compound & theory & mass density (ρ) [g/cm^3] \\
\hline
amorphous As23Ge25Ga8Te37Se7 & an ML model of a learned potential & 5.09 \\
melt-quenched amorphous Ga0.21Ge0.1S0.69 & an ML model of a learned potential & 2.75 \\